These calculated values have been blurred a little, so none is exact.

The entry for a bilayer with WSeS on top of MoSe₂ (remark: this method failed a lab check: barrier for holes) records the approximate r2SCAN+rVV10 with HSE06 band edges hole barrier from MoSe₂ into WSeS as about 0.30 eV.
The approximate r2SCAN+rVV10 with HSE06 band edges result for the hole barrier from AlGaN₂ into ScAl₃N₄ of a film of orthorhombic AlGaN₂(100) [wurtzite (11-20)] on monoclinic ScAl₃N₄(010) [wurtzite (11-20)] is 0.4 eV.
Estimated W_sep for P-4m2 InGaP2(112) [zincblende (110)] on P21/c La2Si2O7(011) (approximate r2SCAN+rVV10): about 1.21 J/m^2.
Going by approximate HSE, the solute energy difference (germanium interior minus silicon interior) for Sb substituting for Ge or Si at the Ge/Si(111) heterointerface (sheet concentration of 1.95×10¹⁴ atoms/cm²) should be 0.26 eV.
With the approximate HSE functional, the double acceptor level (−2/−1) below E_c for the O_N–V_Al pair in aluminum nitride works out to 3.4 eV.
For germanium substituted for aluminum or gallium at the interface between Al₀.₂₅Ga₀.₇₅As and the GaAs(001) substrate (sheet concentration of 1.56×10¹⁴ atoms/cm²), the approximate r²SCAN interface segregation energy with respect to a bulk-like site in Al₀.₂₅Ga₀.₇₅As is 0.1 eV.
For a system consisting of the Al₀.₂₅Ga₀.₇₅As-on-GaAs(001) heterointerface, the approximate r²SCAN hole barrier from Al₀.₂₅Ga₀.₇₅As into GaAs is -0.28 eV.
For the C_Al–Ge_Al pair in alpha-aluminum oxide (R3̄c) (remark: C_Al–Ge_Al(-6) has rearranged away from the named sites; some electrons of C_Al–Ge_Al(-6) may be the host's own; C_Al–Ge_Al(-6) may not be converged), we find the approximate HSE metastable transition level (−6/−5) below E_c to be 1.38 eV.
The interface segregation energy with respect to a bulk-like site in GaN for the AlN/GaN(0001) heterojunction with an interfacial C_N defect (sheet concentration of 2.85×10¹⁴ atoms/cm²), according to approximate HSE, is 0.05 eV.
The approximate HSE number for the binding energy E_b (isolated defects minus complex) for Fermi level at the conduction band minimum of the Hf_Si–Kᵢ pair in alpha-quartz silicon dioxide (remark: the host may rearrange around Hf_Si–K_i(-1); the host may rearrange around K_i(-1)) is about 0.60 eV.
Evaluating the binding energy E_b (isolated defects minus complex) for neutral pair from neutral constituents for the B_Be–V_Be pair in alpha-beryllia with approximate HSE gives about 7.60 eV.
Q: What is the approximate HSE binding energy E_b (isolated defects minus complex) for neutral pair from neutral constituents for the K_Sn–Y_Sn pair in romarchite (stannous oxide)? A: 1.21 eV.
Within approximate r2SCAN+rVV10, the ideal work of separation (unrelaxed) for single-layer phosphorene supported on RuO₂(110) (remark: the sheet didn't stay whole) comes to 1.50 J/m^2.
The approximate LDA (Quantum ESPRESSO, on a learned potential's structure) prediction for the ΔE_seg per defect of a Σ27(115) grain boundary in Rh with P at interstitial site 1 is about -1.65 eV.
What does approximate HSE give for the interface segregation energy with respect to a bulk-like site in GaN of Cu as an interstitial at the interface of In0.25Ga0.75N on GaN(0001) (2.85×10¹⁴ per cm²)? about -0.5 eV.
The approximate HSE metastable double acceptor level (−2/−1) below E_c for the S_O–V_O pair in monoclinic hafnia (remark: a level of S_O–v_O may be missing) is about -0.04 eV.
